Fm-3m Li2S(110) on Ia-3 Sc2O3(110) by ML-r²SCAN+rVV10 with HSE06 band edges -> ΔE_v (film relative to the substrate) 1.51 eV
C2/c Bi2Se3O10(110) on I41/amd BaCu2O2(001) by ML-r²SCAN+rVV10 with HSE06 band edges -> ΔE_v (film relative to the substrate) -2.75 eV
YScO3(110)/Sr4P2O(110) heterostructure by ML-r²SCAN+rVV10 with HSE06 band edges -> ΔE_v (film relative to the substrate) -3.00 eV
Imma Ca3GeO(110) on R-3m RbTbSe2(10-14), fit 2 by ML-r²SCAN+rVV10 with HSE06 band edges (remark: 4f levels left out) -> ΔE_v (film relative to the substrate) 2.66 eV
AgCl(100)/CdGeAs2(100) heterostructure by ML-r²SCAN+rVV10 with HSE06 band edges -> ΔE_v (film relative to the substrate) -1.15 eV
PtAs2(100)/GaAs(110) heterostructure, coincidence cell 2 by ML-r²SCAN+rVV10 with HSE06 band edges -> ΔE_v (film relative to the substrate) -0.03 eV
Gd2Ti2O7(110)/ZnAl2S4(110) heterostructure by ML-r²SCAN+rVV10 with HSE06 band edges (remark: 4f levels left out) -> ΔE_v (film relative to the substrate) -1.39 eV
SrO(100)/La2Sn2O7(100) heterostructure by ML-r²SCAN+rVV10 with HSE06 band edges -> ΔE_v (film relative to the substrate) 0.51 eV
LaSeF(10-10)/ScNiSb(110) heterostructure, coincidence cell 3 by ML-r²SCAN+rVV10 with HSE06 band edges -> ΔE_v (film relative to the substrate) -2.12 eV
Sb2Te2Se(0001)/HfSiO4(100) heterostructure by ML-r²SCAN+rVV10 with HSE06 band edges -> ΔE_v (film relative to the substrate) 4.29 eV
RhF3(01-12)/cubic ZnS(110) heterostructure by ML-r²SCAN+rVV10 with HSE06 band edges -> ΔE_v (film relative to the substrate) -0.84 eV
PbBrF(001)/Ge(110) heterostructure by ML-r²SCAN+rVV10 with HSE06 band edges -> ΔE_v (film relative to the substrate) -2.87 eV
Pbam Pb3O4(100) on R-3m RbErS2(0001) by ML-r²SCAN+rVV10 with HSE06 band edges (remark: 4f levels left out) -> ΔE_v (film relative to the substrate) -1.36 eV
I-42d CdSnP2(100) on F-43m GaAs(100), fit 2 by ML-r²SCAN+rVV10 with HSE06 band edges -> ΔE_v (film relative to the substrate) -0.30 eV
perovskite CaSnO3(010)/PbTi3O7(001) heterostructure by ML-r²SCAN+rVV10 with HSE06 band edges -> ΔE_v (film relative to the substrate) -1.23 eV
GaSb(110)/HfS2(0001) heterostructure by ML-r²SCAN+rVV10 with HSE06 band edges -> ΔE_v (film relative to the substrate) 1.72 eV
LaBr3(10-11)/tetragonal BaTiO3(100) heterostructure by ML-r²SCAN+rVV10 with HSE06 band edges -> ΔE_v (film relative to the substrate) 0.85 eV
PdP2O6(010)/ZrOSe(110) [P213] heterostructure by ML-r²SCAN+rVV10 with HSE06 band edges -> ΔE_v (film relative to the substrate) -2.00 eV
AgInS2(110)/BaGeO3(001) heterostructure by ML-r²SCAN+rVV10 with HSE06 band edges -> ΔE_v (film relative to the substrate) 2.30 eV
PtP2(110)/CuBSe2(101) heterostructure by ML-r²SCAN+rVV10 with HSE06 band edges -> ΔE_v (film relative to the substrate) -0.26 eV
BaSe(100)/Ba2ZnO3(001) heterostructure by ML-r²SCAN+rVV10 with HSE06 band edges -> ΔE_v (film relative to the substrate) 1.11 eV
GeF2(101)/Mg3Sb2(10-11) heterostructure by ML-r²SCAN+rVV10 with HSE06 band edges -> ΔE_v (film relative to the substrate) -3.43 eV
GeAsSe(001)/Cu2MgSiSe4(110) heterostructure by ML-r²SCAN+rVV10 with HSE06 band edges -> ΔE_v (film relative to the substrate) -0.82 eV
MgS(100)/CuNbO3(021) heterostructure by ML-r²SCAN+rVV10 with HSE06 band edges -> ΔE_v (film relative to the substrate) 0.03 eV
Pm-3m BaSnO3(110) on I41/amd TaBO4(110) by ML-r²SCAN+rVV10 with HSE06 band edges -> ΔE_v (film relative to the substrate) -0.04 eV
BiCuS2(001)/BaSnO3(100) heterostructure by ML-r²SCAN+rVV10 with HSE06 band edges -> ΔE_v (film relative to the substrate) 1.13 eV
AlGaAs2(100) [zincblende (110)]/YNiSb(110) heterostructure by ML-r²SCAN+rVV10 with HSE06 band edges -> ΔE_v (film relative to the substrate) -0.64 eV
HfSiO4(101)/CrSi2(10-10) heterostructure by ML-r²SCAN+rVV10 with HSE06 band edges -> ΔE_v (film relative to the substrate) -4.28 eV
Cmcm CsCuO(110) on P21/c As2Se3(010) by ML-r²SCAN+rVV10 with HSE06 band edges -> ΔE_v (film relative to the substrate) 1.04 eV
Ba3Nb2O8(01-12)/RbHoO2(0001) heterostructure by ML-r²SCAN+rVV10 with HSE06 band edges (remark: 4f levels left out) -> ΔE_v (film relative to the substrate) -4.44 eV
Ga3PO7(11-20)/BeSe(111)A heterostructure by ML-r²SCAN+rVV10 with HSE06 band edges -> ΔE_v (film relative to the substrate) -2.89 eV
Bi2GeTe4(0001)/MgSe(100) heterostructure by ML-r²SCAN+rVV10 with HSE06 band edges -> ΔE_v (film relative to the substrate) 0.22 eV